These calculated values have been blurred a little, so none is exact.

Checked the approximate hybrid DFT (HSE06) binding energy (Fermi level in the middle of the gap, energy released on pairing) for a nearest-neighbor Na_Mg–Al_Mg pair in rock-salt magnesia and got about 0.19 eV.
Question: For a vacancy of Hf next to interstitial H in HfO2 (Pca21) (remark: the host may rearrange around v_Hf–H_i(+1); v_Hf(0) can rearrange into a lower defect; the host may rearrange around v_Hf(0); v_Hf can rearrange into a lower defect), what is the binding energy ((V_Hf-H_i)^• formed from V_Hf^× + H_i^•, energy released on pairing) in approximate hybrid DFT (HSE06)? Answer: 1.7 eV.
Result for a nearest-neighbor N_O–Ge_Al pair in α-aluminium oxide, approximate hybrid DFT (HSE06) level, binding energy ((Ge_Al-N_O)^• formed from Ge_Al^• + N_O^×, energy released on pairing): about 0.3 eV.
Estimated binding energy ((V_In-V_O)^•• formed from V_In^× + V_O^••, energy released on pairing) for a nearest-neighbor V_O–V_In pair in InGaZnO4 (indium gallium zinc oxide) (P2/m, an ordered alloy) (remark: the host may rearrange around v_In–v_O(+2); a lower state of v_In–v_O(+2) may be missing; the host may rearrange around v_In(0)) (approximate DFT (r2SCAN)): about 1.27 eV.
For a nearest-neighbor V_In–Al_Ga pair in InGaZnO4 (indium gallium zinc oxide) (P2/m, an ordered alloy) (remark: Al_Ga–v_In can rearrange into a lower defect), the binding energy ((Al_Ga-V_In)′′′ formed from Al_Ga^× + V_In′′′, energy released on pairing) expected from approximate DFT (r2SCAN) is about -0.05 eV.
The approximate hybrid DFT (HSE06) binding energy ((As_Si-O_i)′ formed from As_Si^× + O_i′, energy released on pairing) for As on Si's site next to interstitial O in alpha-quartz SiO2 (P3221) is about 3.5 eV.
Result for a nearest-neighbor H_i–N_O pair in theta-aluminium oxide, approximate DFT (r2SCAN) level, binding energy ((N_O-H_i)^•• formed from N_O^• + H_i^•, energy released on pairing): -0.26 eV.
With approximate hybrid DFT (HSE06), the binding energy ((N_O-V_O)^× formed from N_O′ + V_O^•, energy released on pairing) for a nearest-neighbor V_O–N_O pair in HfZrO4 (hafnium zirconate) (Pc, an ordered alloy) (remark: a level of N_O–v_O may be missing) is about 0.5 eV.
This section concerns Fe on Ga's site next to Ge on Ga's site in wurtzite GaN (P63mc), whose binding energy ((Fe_Ga-Ge_Ga)^• formed from Fe_Ga^× + Ge_Ga^•, energy released on pairing) in approximate hybrid DFT (HSE06) is -0.3 eV.
Entry for a nearest-neighbor Sr_Hf–Sc_Hf pair in ferroelectric orthorhombic hafnium dioxide: approximate DFT (r2SCAN) binding energy ((Sc_Hf-Sr_Hf)^× formed from Sc_Hf^× + Sr_Hf^×, energy released on pairing) = 0.65 eV.
The approximate PBE0 value of the binding energy ((Mg_Sc-V_Sc)^× formed from Mg_Sc′ + V_Sc^•, energy released on pairing) for Mg on Sc's site next to a vacancy of Sc in cubic Sc2O3 (Ia-3) (remark: the host may rearrange around v_Sc(+1)) is about 0.8 eV.
The approximate hybrid DFT (HSE06) result for the binding energy ((Ga_Al-Si_Al)′ formed from Ga_Al^× + Si_Al′, energy released on pairing) of a nearest-neighbor Si_Al–Ga_Al pair in sapphire (aluminium oxide) is 0.22 eV.
Q: What is the approximate DFT (r2SCAN) binding energy ((Ti_Al-Zn_Al)^• formed from Ti_Al^• + Zn_Al^×, energy released on pairing) for a nearest-neighbor Zn_Al–Ti_Al pair in alpha-aluminium oxide (R-3c)? A: 0.28 eV.
Result for a nearest-neighbor Sc_Mg–F_O pair in B1 magnesia, approximate DFT (r2SCAN) level, binding energy ((F_O-Sc_Mg)^• formed from F_O^• + Sc_Mg^×, energy released on pairing): about 0.3 eV.
Within the approximate PBE0 approximation, the binding energy ((V_Hf-V_O)^× formed from V_Hf′′ + V_O^••, energy released on pairing) for a nearest-neighbor V_O–V_Hf pair in monoclinic hafnium dioxide (remark: the host may rearrange around v_Hf–v_O(0); the host may rearrange around v_Hf(-2)) takes the value 2.74 eV.
Approximate hybrid DFT (HSE06) binding energy (Fermi level at the valence band maximum, energy released on pairing) for N on As's site next to Sn on Ga's site in zinc-blende GaAs (F-43m): 0.27 eV.
The predicted binding energy ((Ti_Hf-O_i)′′′′′′ formed from Ti_Hf′′ + O_i′′ + 2 e⁻, energy released on pairing) for Ti on Hf's site next to interstitial O in HfO2 (Pca21) (remark: Ti_Hf–O_i(-6) may not be converged), using approximate hybrid DFT (HSE06), is -0.3 eV.
